Formula  Symmetry  Functional  Remark  Result
hexagonal MoTe2(0001) with a hexagonal Tm(0001) overlayer  -  ML-r2SCAN+rVV10 with HSE06 band edges  this method failed a lab check; 4f levels left out  electron barrier 0.37 eV
trigonal Cl6 Ga1 K1 U1  P-31c  ML-r2SCAN+U  -  hole mass 6.7 m_e
R-3m B6P(10-11) on Fd-3m MgAl2O4(100)  -  ML-r2SCAN+rVV10  this method failed a lab check  work of separation 2.76 J/m²
monoclinic H4 Hf3 O4(1 1 1) slab  P2/c  ML-r²SCAN  -  surface energy 1.01 J/m2